Estimated by a model fitted to DFT

Task: estimate the ML-predicted r2SCAN+rVV10 result for a CuAu(101)/RbAu(100) stack (remark: this method failed a lab check: work of separation).
Answer: ideal work of separation (W_sep) 1.3 J/m^2

Task: estimate the ML-predicted r2SCAN+rVV10 result for a ThN(111)/LaTe(100) stack.
Answer: ideal work of separation (W_sep) 1.35 J/m^2